A fitted model's guesses for possibly hypothetical materials.

Mg3N2 [Ia-3], O on N's site by ML-DD-RSH-CAM (remark: further charges may be stable) => trap level E_t − E_v (+1/0) 3.30 eV
Mg2CdZnS4 [I-42m], Al on Mg's site by ML-hybrid DFT (HSE06) (remark: further charges may be stable) => trap level E_t − E_v (+1/0) 3.46 eV
TiSnO3 [P21/m], Sb_Sn by ML-hybrid DFT (HSE06) (remark: further charges may be stable) => trap level E_t − E_v (+1/0) 2.31 eV
CrTiVSe4 [Cm], O_Se by ML-hybrid DFT (HSE06) (remark: further charges may be stable) => trap level E_t − E_v (+1/0) 0.01 eV